Surrogate-model predictions

We ran ML-estimated DFT-HSE06 on the Cu_Hf–S_O complex in m-HfO2 (remark: shallow levels aren't counted) and found that its transition level above valence band (-1/-2) is 3.04 eV.
When the Cu_Zr–O_Hf complex in ordered Hf0.5Zr0.5O2 (Pc, No. 7) (an ordered alloy) is calculated with surrogate DFT-HSE06 (remark: shallow levels aren't counted), the transition level above valence band (-1/-2) is 1.94 eV.
When the Mo_Ga–Be_i complex in zinc-blende GaAs (F-43m, No. 216) is calculated with estimated DFT-HSE06 (remark: shallow levels aren't counted), the transition level above valence band (+3/+2) is 0.02 eV.
We ran ML-predicted DFT-HSE06 on the Al_Si–Zn_Si complex in beta-Si3N4 (remark: shallow levels aren't counted) and found that its transition level above valence band (-1/-2) is 1.32 eV.
We ran surrogate DFT-HSE06 on the B_Zr–Sr_Zr complex in monoclinic ZrO2 (P2_1/c, No. 14) (remark: shallow levels aren't counted) and found that its transition level above valence band (0/-1) is 0.92 eV.
When the P_Y–C_i complex in cubic Y2O3 (Ia-3, No. 206) is calculated with ML-DFT-HSE06 (remark: shallow levels aren't counted), the transition level above valence band (+6/+4) is 1.57 eV.
We ran ML-DFT-HSE06 on the B_Ga–Be_i complex in beta-Ga2O3 (C2/m, No. 12) (remark: shallow levels aren't counted) and found that its transition level above valence band (+2/0) is 3.98 eV.
When the C_Al–H_i complex in wurtzite AlN (P6_3mc, No. 186) is calculated with ML-DFT-HSE06 (remark: shallow levels aren't counted), the transition level above valence band (-2/-4) is 5.55 eV.
We ran ML-DFT-HSE06 on the C_O–H_i complex in rhombohedral LaAlO3 (R-3c, No. 167) (remark: shallow levels aren't counted) and found that its transition level above valence band (+3/+1) is 2.38 eV.
We ran ML-DFT-HSE06 on the Lu_C–Pd_Si complex in 4H-SiC (P6_3mc, No. 186) (remark: shallow levels aren't counted) and found that its transition level above valence band (+1/0) is 1.36 eV.
We ran ML-predicted DFT-HSE06 on Ta on Si's site next to a vacancy of Hf in HfSiO4 (I41/amd) (remark: shallow levels aren't counted) and found that its transition level above valence band (-1/-3) is 1.97 eV.
We ran ML-predicted DFT-HSE06 on F on O's site next to interstitial Co in α-Al2O3 (R-3c) (remark: shallow levels aren't counted) and found that its transition level above valence band (+2/+1) is 6.07 eV.